Estimated by a model fitted to DFT

cubic SnTe(110)/tetragonal CuGaSe₂(110) by ML-estimated r2SCAN+rVV10 -> work of separation 0.38 J/m²
Rh(111) on CaZrO3(001) (orthorhombic perovskite structure) by ML-estimated r2SCAN+rVV10 (remark: this method failed a lab check: a work of adhesion's change between two substrates) -> work of separation 1.58 J/m²
orthorhombic Ba₂ZnAs₂(010)/cubic Ge(110) by ML-estimated r2SCAN+rVV10 -> work of separation 0.77 J/m²
cubic ScB₁₂(111)/hexagonal SrPd₅(0001) by ML-estimated r2SCAN+rVV10 -> work of separation 4.56 J/m²
bcc Mo(110)/hexagonal ZrB₂(101̄1) by ML-estimated r2SCAN+rVV10 -> work of separation 4.72 J/m²
orthorhombic Ag₃Sn(100)/cubic HfW₂(111) by ML-estimated r2SCAN+rVV10 -> work of separation 3.7 J/m²
cubic HfRu(110)/orthorhombic Ag₂SiO₃(010) by ML-estimated r2SCAN+rVV10 (remark: this method failed a lab check: work of separation) -> work of separation 3.36 J/m²
rhombohedral Sb(0001)/cubic YB₆(111) by ML-estimated r2SCAN+rVV10 -> work of separation 0.57 J/m²
P63/mcm Sc5Ge3(0001) on I4/mmm Pt2Si(101) by ML-estimated r2SCAN+rVV10 -> work of separation 3.27 J/m²
rhombohedral Bi(0001)/cubic Laves phase ZrW₂(111) by ML-estimated r2SCAN+rVV10 -> work of separation 2.84 J/m²
tetragonal CuAl₂(211)/bcc Cs(100) by ML-estimated r2SCAN+rVV10 -> work of separation 0.93 J/m²
P-6m2 NbN(10-11) on P63/mcm Zr5Si3(10-10) by ML-estimated r2SCAN+rVV10 -> work of separation 3.53 J/m²
monoclinic Ir₄Si₅(001)/α-Pt₂Si(101) by ML-estimated r2SCAN+rVV10 -> work of separation 3.21 J/m²
Fd-3m YNi2(100) on I4/mmm Y2BiO2(001) by ML-estimated r2SCAN+rVV10 -> work of separation 2.2 J/m²
Cmcm AgCuS(001) on P-3m1 CaI2(0001) by ML-estimated r2SCAN+rVV10 -> work of separation 0.24 J/m²
fcc Rh(111)/rhombohedral RbTbSe₂(101̄4) by ML-estimated r2SCAN+rVV10 (remark: this method failed a lab check: work of separation) -> work of separation 1.49 J/m²
ZrSi2-type HfGe₂(021)/fcc Pd(111) by ML-estimated r2SCAN+rVV10 -> work of separation 3.52 J/m²
I41/a SrAu2O4(110) on Fm-3m PbSe(111) by ML-estimated r2SCAN+rVV10 -> work of separation 1.39 J/m²
Pm-3m SrTl(111) on P6222 NbGe2(0001) by ML-estimated r2SCAN+rVV10 -> work of separation 1.78 J/m²
Pm-3m PdCu3(111) on Pmmn RuB2(100) by ML-estimated r2SCAN+rVV10 -> work of separation 3.61 J/m²
Fm-3m Au(111) on Pnma GaO2H(100) by ML-estimated r2SCAN+rVV10 (remark: this method failed a lab check: work of separation) -> work of separation 0.43 J/m²
Pu2C3-type Y₂C₃(100)/tetragonal AlGaAs₂(001) [zincblende (100)] by ML-estimated r2SCAN+rVV10 (remark: this method failed a lab check: work of separation) -> work of separation 2.09 J/m²
hexagonal Cr₂AlC(0001)/cubic Ca₃BiN(100) by ML-estimated r2SCAN+rVV10 (remark: this method failed a lab check: work of separation) -> work of separation 1.89 J/m²
film of Mg(0001) on Si-terminated La₂SiO₅(010) by ML-estimated r2SCAN+rVV10 (remark: this method failed a lab check: a work of adhesion's change between two substrates) -> work of separation 0.73 J/m²
film of Rh(111) on Ta₃N₅(011) by ML-estimated r2SCAN+rVV10 (remark: this method failed its lab check) -> work of separation 2.1 J/m²
R-3c AlF3(10-14) on I4/mmm CaO2(001) by ML-estimated r2SCAN+rVV10 -> work of separation 0.49 J/m²
hcp Os(0001)/cubic LaPb₃(100) by ML-estimated r2SCAN+rVV10 -> work of separation 2.85 J/m²
cubic CoGa(110)/cubic AlSb(110) by ML-estimated r2SCAN+rVV10 (remark: this method failed a lab check: work of separation) -> work of separation 1.55 J/m²
hexagonal WN(0001)/cubic Ge(100) by ML-estimated r2SCAN+rVV10 (remark: this method failed a lab check: work of separation) -> work of separation 3.4 J/m²
β-Mo₂N(001)/tetragonal Ca₄Sb₂O(001) by ML-estimated r2SCAN+rVV10 (remark: this method failed a lab check: work of separation) -> work of separation 1.2 J/m²
film of Nb(110) on CaTiO₃(001) by ML-estimated r2SCAN+rVV10 (remark: this method failed a lab check: a work of adhesion's change between two substrates) -> work of separation 2.06 J/m²
monoclinic Nb₂Se(001)/α-GaGeTe(0001) by ML-estimated r2SCAN+rVV10 (remark: this method failed a lab check: work of separation) -> work of separation 0.43 J/m²